# Approximate values from a learned model for known or invented materials

## orthorhombic Pm2ZrTa2TiO12 (space group Cmcm)
ML-DD-r2SCANH results
remark: 4f levels left out
estimated energy gap: 5.2 eV

## tetragonal AgBe2ScTe4 (space group I-42m)
ML-DD-RSH-CAM with spin-orbit coupling results
estimated energy gap: 2.2 eV